MnSe(100)/GaAs(110) heterointerface, fit 2 / ML-r2SCAN+rVV10 with HSE06 band edges / valence band lineup (MnSe measured from GaAs): -0.29 eV
SrAu2O4(110)/HfO2(010) [Pbca] heterointerface / ML-r2SCAN+rVV10 with HSE06 band edges / valence band lineup (SrAu2O4 measured from HfO2): 0.96 eV
SrMg2As2(0001)/RbTe(010) [Immm] heterointerface / ML-r2SCAN+rVV10 with HSE06 band edges / valence band lineup (SrMg2As2 measured from RbTe): 0.17 eV
Pnma NaMgF3(001) on P-4m2 AlGaAs2(100) [zincblende (110)], fit 4 / ML-r2SCAN+rVV10 with HSE06 band edges / valence band lineup (NaMgF3 measured from AlGaAs2): -6.53 eV
PbF2(111)/Ga2AsP(100) [zincblende (110)] heterointerface / ML-r2SCAN+rVV10 with HSE06 band edges / valence band lineup (PbF2 measured from Ga2AsP): -3.18 eV
C2/m Lu2Si2O7(110) on R-3c In2O3(0001) / ML-r2SCAN+rVV10 with HSE06 band edges / valence band lineup (Lu2Si2O7 measured from In2O3): -0.18 eV
Sb2TeSe2(0001)/B6O(10-11) heterointerface, fit 2 / ML-r2SCAN+rVV10 with HSE06 band edges / valence band lineup (Sb2TeSe2 measured from B6O): 0.81 eV
BaF2(111)/HfGeO4(001) heterointerface / ML-r2SCAN+rVV10 with HSE06 band edges / valence band lineup (BaF2 measured from HfGeO4): -1.69 eV
Zr3GeO8(001)/Ca2GeO4(010) heterointerface, fit 2 / ML-r2SCAN+rVV10 with HSE06 band edges / valence band lineup (Zr3GeO8 measured from Ca2GeO4): -0.28 eV
Amm2 BaTiO3(100) on Ima2 Sr2In2O5(100), fit 2 / ML-r2SCAN+rVV10 with HSE06 band edges / valence band lineup (BaTiO3 measured from Sr2In2O5): -1.72 eV
CaS(100)/Ge(110) heterointerface, fit 2 / ML-r2SCAN+rVV10 with HSE06 band edges / valence band lineup (CaS measured from Ge): -2.17 eV
Fm-3m BaF2(111) on Pnma CuSbS2(001) / ML-r2SCAN+rVV10 with HSE06 band edges / valence band lineup (BaF2 measured from CuSbS2): -3.92 eV